Surrogate-model predictions

We ran ML-r2SCAN+rVV10 on Pm-3m SmRh(111) on P3121 GaPO4(0001) (remark: this method failed a lab check: work of separation) and found that its work of separation (WoS) is 3.2 J/m2.